Surrogate-model predictions

film of BiFeO3 (11-20) [R3c] on InSb (110) [F-43m] / ML-predicted r²SCAN+rVV10 / work of separation (WoS): 0.75 J/m^2